Formula, Space group, Case, Functional, Remark, Result
Zr2Rh on CdZnTe2(110), -, -, ML-r2SCAN meta-GGA, -, specific interface energy γi 0.2 J/m²
interface of Ga0.8125In0.1875Sb with Ga0.9375In0.0625Sb grown on InP0.9375Sb0.0625(110), -, -, ML-HSE06+SOC, this method failed a lab check, hole barrier from In0.1875Ga0.8125Sb into In0.0625Ga0.9375Sb 0.1 eV
BL AgNH3Br, -, -, ML-r2SCAN+rVV10, this method failed a lab check, energy per unit area required to separate the layers 0.33 J/m²
Ga9S3Sb5Te3, Pbcn, temperature: 300, ML-r2SCAN+rVV10, -, r2SCAN-BTE orientationally averaged lattice thermal conductivity at 300 K in the isotopically pure limit 5 W/mK
BaMo2S4, Cmmm, -, ML-r2SCAN meta-GGA, -, predicted Eg 0.1 eV
I4K6S, P4/mnc, -, ML-r2SCAN+rVV10, without LO-TO splitting, highest-frequency Γ mode without LO–TO splitting 195 cm⁻¹
Cu3O14PdSn5, Pm, -, ML-r2SCAN meta-GGA, -, predicted Eg 0.4 eV
Al5Sb3SnTe, P1, -, ML-QSGW, -, predicted Eg 2.0 eV
P3221 SiO2(10-10) on Pnma SrGd2O4(001), -, -, ML-r2SCAN+rVV10 with HSE06 band edges, 4f levels left out, hole barrier from SiO2 into SrGd2O4 -1.7 eV
(21-30) Au6CrMg surface, P3m1, -, ML-r2SCAN meta-GGA, -, surface energy γ 1.1 J/m²
In3ScSe6, P3m1, "point defect V(Se), in the growth that favours it most", ML-r2SCAN+rVV10 with HSE06 band edges, further charges may be stable, formation energy ΔEf with the Fermi level at the center of the bandgap 0.7 eV
K2TcCOBr5, C2/c, "(100) surface, from the bulk band edges", ML-HSE06 hybrid DFT, -, ionization potential (IP) 6.6 eV
Ge7O28SnSr4Zr4, P1, -, ML-r2SCAN meta-GGA, -, formation energy from the elements -2.7 eV atom⁻¹
Mn25Al3Fe2Rh3, P-1, (10-1) surface, ML-r2SCAN meta-GGA, -, WF 3.9 eV
LiNdO12P4, P6_3/m, at 300 K, ML-r2SCAN meta-GGA, -, lattice thermal conductivity without isotope scattering 2.5 W/mK
(110) Ge2Pb2Tm5 surface, Cmce, -, ML-r2SCAN meta-GGA, -, surface energy γ 1.2 J/m²
Ag(001) on a CaTiO3(001) substrate, -, -, ML-r2SCAN+rVV10, this method failed a lab check, reversible work per unit area to separate the interface into two free surfaces 0.8 J/m²
glassy 63SiO2–20.5In2O3–16.4Nb2O5 (mol%), -, -, ML-r2SCAN+rVV10, a learned potential made the glass, Young modulus 73 GPa
crystalline TaV on amorphous HfO2 with 7 O/nm² between them, -, -, ML-r2SCAN meta-GGA, a learned potential made the glass; this method failed a lab check, eWF 4.1 eV
CdS3Sc2Te, Pm, point defect Te(i), ML-r2SCAN+rVV10 with HSE06 band edges, further charges may be stable, (0/−) CTL above the VBM 1.0 eV
"tetragonal SnO2(100) with a tetragonal Cu2CdGeSe4(001) overlayer, lattice match 2", -, -, ML-r2SCAN+rVV10 with HSE06 band edges, -, hole barrier from Cu2CdGeSe4 into SnO2 3.1 eV
amorphous As66Y22Ta12 oxide, -, -, an ML model of a learned potential, -, density (d) 4.5 g/cm^3
trigonal Hf2N2S(0001) contacted by cubic LaSn3(110), -, -, ML-r2SCAN+rVV10 with HSE06 band edges, this method failed a lab check, n-SBH -0.1 eV
CaCu4N2, P4_2/mnm, -, ML-r2SCAN meta-GGA, -, predicted Eg 0.0 eV